Estimated by a model fitted to DFT

Task: estimate the surrogate HSE result for the vanadium interstitial neighboring an I-for-O substitution in sapphire (Al$_{2}$O$_{3}$) (remark: shallow levels aren't counted).
Answer: E$_{CBM}$ - E(1-/2-) 0.36 eV

Q: What does ML-estimated HSE give for a Ga–As defect pair ($\mathrm{Ga_{Al}}$–$\mathrm{As_{N}}$) in wurtzite AlN (remark: shallow levels aren't counted)?
A: The E$_{CBM}$ - E(2+/1+) is 4.88 eV.

Q: What does ML-estimated HSE give for a vacancy–Zn defect pair ($\mathrm{V_{Mo}}$–$\mathrm{Zn_{Mo}}$) in 2H-MoS$_{2}$?
A: The pairing energy for ($\mathrm{Zn_{Mo}}$-$\mathrm{V_{Mo}}$)′′ from $\mathrm{Zn_{Mo}}$′ + $\mathrm{V_{Mo}}$′ (positive means attraction) is 1.18 eV.

Task: estimate the ML-HSE result for the vanadium interstitial neighboring a Fe-for-La substitution in hexagonal La$_{2}$O$_{3}$.
Answer: pairing energy for ($\mathrm{Fe_{La}}$-$\mathrm{vanadium_{i}}$)$^{••}$ from $\mathrm{Fe_{La}}^{×}$ + $\mathrm{vanadium_{i}}^{••}$ (positive means attraction) 1.55 eV

Task: estimate the surrogate HSE result for a Sr–Mg defect pair ($\mathrm{Sr_{Sn}}$–$\mathrm{Mg_{Sn}}$) in cassiterite (SnO$_{2}$) (remark: shallow levels aren't counted).
Answer: E(0/1-) - E$_{VBM}$ 1.19 eV

Q: What does surrogate HSE give for a H–Ga defect pair ($\mathrm{H_{i}}$–$\mathrm{Ga_{Si}}$) in zircon-type HfSiO$_{4}$ (remark: shallow levels aren't counted)?
A: The E$_{CBM}$ - E(0/2-) is 2.01 eV.

Q: What does surrogate HSE give for a Zr–Sn defect pair ($\mathrm{Zr_{Al}}$–$\mathrm{Sn_{La}}$) in rhombohedral perovskite LaAlO$_{3}$?
A: The pairing energy for ($\mathrm{Sn_{La}}$-$\mathrm{Zr_{Al}}$)$^{••}$ from $\mathrm{Sn_{La}}^{•}$ + $\mathrm{Zr_{Al}}^{•}$ (positive means attraction) is 0.12 eV.

Task: estimate the estimated HSE result for a Zr–C defect pair ($\mathrm{Zr_{Ga}}$–$\mathrm{C_{Ga}}$) in wurtzite GaN (space group P6$_{3}$mc, no. 186) (remark: shallow levels aren't counted).
Answer: E(1+/0) - E$_{VBM}$ 2.98 eV

Q: What does ML-HSE give for an O–Ni defect pair ($\mathrm{O_{i}}$–$\mathrm{Ni_{i}}$) in 4H-SiC?
A: The pairing energy for E$_{F}$ at the CBM (positive means attraction) is 0.58 eV.

Q: What does ML-predicted HSE give for a N–Ag defect pair ($\mathrm{N_{O}}$–$\mathrm{Ag_{Si}}$) in α-quartz SiO$_{2}$?
A: The pairing energy for ($\mathrm{Ag_{Si}}$-$\mathrm{N_{O}}$)′′′ from $\mathrm{Ag_{Si}}$′′ + $\mathrm{N_{O}}$′ (positive means attraction) is -0.41 eV.

Q: What does ML-estimated HSE give for a Mn–Be defect pair ($\mathrm{Mn_{Si}}$–$\mathrm{Be_{Si}}$) in β-Si$_{3}$N$_{4}$?
A: The pairing energy for ($\mathrm{Be_{Si}}$-$\mathrm{Mn_{Si}}$)$^{•}$ from $\mathrm{Be_{Si}}^{×}$ + $\mathrm{Mn_{Si}}^{•}$ (positive means attraction) is 0.65 eV.

Q: What does ML-predicted HSE give for a Fe–S defect pair ($\mathrm{Fe_{i}}$–$\mathrm{S_{O}}$) in beta-Ga$_{2}$O$_{3}$ (space group C2/m, no. 12) (remark: shallow levels aren't counted)?
A: The E(6+/4+) - E$_{VBM}$ is 0.71 eV.

Task: estimate the ML-HSE result for Fe migration by the interstitial mechanism in HfO2 (space group Pca21) (polar orthorhombic, charge +3).
Answer: migration barrier 2.97 eV

Q: What does ML-HSE give for In on Zn's site next to W on Zn's site in zinc-blende ZnS (space group F-43m) (remark: shallow levels aren't counted)?
A: The E(3+/2+) - E$_{VBM}$ is 1.16 eV.

Task: estimate the surrogate HSE result for As on O's site next to interstitial F in Cu2O (space group Pn-3m) (remark: shallow levels aren't counted).
Answer: E(1-/2-) - E$_{VBM}$ 1.54 eV

Q: What does surrogate HSE give for a Nb–Fe defect pair ($\mathrm{Nb_{Zn}}$–$\mathrm{Fe_{In}}$) in InGaZnO$_{4}$ (space group P2/m, no. 10) (an ordered alloy)?
A: The pairing energy for E$_{F}$ at midgap (positive means attraction) is 0.05 eV.

Q: What does estimated HSE give for Ge migration by the interstitial mechanism in GaP (space group F-43m) (zinc-blende, charge +2)?
A: The migration barrier is 1.43 eV.

Task: estimate the ML-HSE result for a Cu–Al defect pair ($\mathrm{Cu_{i}}$–$\mathrm{Al_{C}}$) in diamond (C).
Answer: pairing energy for ($\mathrm{Al_{C}}$-$\mathrm{Cu_{i}}$)′′ from $\mathrm{Al_{C}}$′ + $\mathrm{Cu_{i}}$′ (positive means attraction) -0.1 eV

Q: What does surrogate HSE give for a S–Mg defect pair ($\mathrm{S_{Se}}$–$\mathrm{Mg_{Zn}}$) in sphalerite ZnSe?
A: The pairing energy for E$_{F}$ at the VBM (positive means attraction) is 0.19 eV.

Task: estimate the ML-estimated HSE result for a vacancy–Y defect pair ($\mathrm{V_{S}}$–$\mathrm{Y_{W}}$) in tungstenite (WS$_{2}$) (space group P6$_{3}$/mmc, no. 194).
Answer: pairing energy for neutral pair from neutral constituents (positive means attraction) 1.01 eV

Task: estimate the ML-estimated HSE result for Ag on Si's site next to Se on Si's site in diamond cubic Si (space group Fd-3m).
Answer: pairing energy for neutral pair from neutral constituents (positive means attraction) 2.24 eV

Task: estimate the ML-predicted HSE result for a Ta–Sr defect pair ($\mathrm{Ta_{B}}$–$\mathrm{Sr_{B}}$) in h-BN.
Answer: pairing energy for ($\mathrm{Sr_{B}}$-$\mathrm{Ta_{B}}$)′′ from $\mathrm{Sr_{B}}$′ + $\mathrm{Ta_{B}}$′ (positive means attraction) 0.86 eV

Q: What does ML-predicted HSE give for a Zn–Si defect pair ($\mathrm{Zn_{Sn}}$–$\mathrm{Si_{O}}$) in romarchite (SnO) (remark: shallow levels aren't counted)?
A: The E(4+/2+) - E$_{VBM}$ is 0.23 eV.

Q: What does estimated HSE give for Si on O's site next to Te on O's site in wurtzite ZnO (space group P63mc)?
A: The pairing energy for ($\mathrm{Si_{O}}$-$\mathrm{Te_{O}}$)$^{••}$ from $\mathrm{Si_{O}}^{••}$ + $\mathrm{Te_{O}}^{×}$ (positive means attraction) is 1.18 eV.

Task: estimate the ML-predicted HSE result for a La–Cu defect pair ($\mathrm{La_{Ge}}$–$\mathrm{Cu_{Ge}}$) in rutile GeO$_{2}$ (remark: shallow levels aren't counted).
Answer: E(0/1-) - E$_{VBM}$ 0.99 eV

Task: estimate the ML-predicted HSE result for a Mn–Zr defect pair ($\mathrm{Mn_{i}}$–$\mathrm{Zr_{In}}$) in cubic In$_{2}$O$_{3}$.
Answer: pairing energy for neutral pair from neutral constituents (positive means attraction) 0.05 eV

Task: estimate the ML-predicted HSE result for a Be–vacancy defect pair ($\mathrm{Be_{i}}$–$\mathrm{V_{O}}$) in Si$_{2}$N$_{2}$O (space group Cmc2$_{1}$, no. 36).
Answer: pairing energy for ($\mathrm{V_{O}}$-$\mathrm{Be_{i}}$)$^{×}$ from $\mathrm{V_{O}}^{×}$ + $\mathrm{Be_{i}}^{×}$ (positive means attraction) 1.74 eV

Q: What does ML-HSE give for a vacancy–La defect pair ($\mathrm{V_{In}}$–$\mathrm{La_{Ga}}$) in CuAu-I ordered In$_{0.5}$Ga$_{0.5}$As (an ordered alloy)?
A: The pairing energy for ($\mathrm{La_{Ga}}$-$\mathrm{V_{In}}$)′ from $\mathrm{La_{Ga}}^{×}$ + $\mathrm{V_{In}}$′ (positive means attraction) is 0.61 eV.

Task: estimate the surrogate HSE result for the vanadium interstitial neighboring an As-for-Si substitution in zinc blende Si$_{0.5}$Ge$_{0.5}$ (an ordered alloy).
Answer: pairing energy for neutral pair from neutral constituents (positive means attraction) 0.45 eV

Task: estimate the surrogate HSE result for a Na–In defect pair ($\mathrm{Na_{i}}$–$\mathrm{In_{Ge}}$) in diamond-cubic Ge.
Answer: pairing energy for ($\mathrm{In_{Ge}}$-$\mathrm{Na_{i}}$)$^{×}$ from $\mathrm{In_{Ge}}$′ + $\mathrm{Na_{i}}^{•}$ (positive means attraction) 0.42 eV

Task: estimate the ML-estimated HSE result for $\mathrm{Ta_{i}}$ diffusion in zinc blende AlAs (q = +1).
Answer: migration barrier 1.87 eV

Q: What does estimated HSE give for $\mathrm{In_{i}}$ diffusion in garnet Y$_{3}$Al$_{5}$O$_{12}$ (q = +3)?
A: The migration barrier is 1.09 eV.